Estimates, from a fitted model

# ML-estimated band gap energy [eV]
AgInSnO4: 2.47
Ta2PtO6: 2.47
CaTi0.4Zr0.6O3: 3.77
CdPK5C4N2O4: 3.84
RbSmSiSe4: 2.60
Cs2GeAs2: 1.30
CeS0.98Se0.02F: 2.06
SrLi2GeSe4: 2.54
OSe2: 2.41
Na0.425Li0.075GePb1.75S4: 2.06
LiInCl2Se6: 1.99
ZnCe2NiS5: 1.20
La2OsO5: 0.47
SrNaP3O9: 7.57
B0.1Ga0.9N: 3.51
NaI0.75N0.25O2: 3.14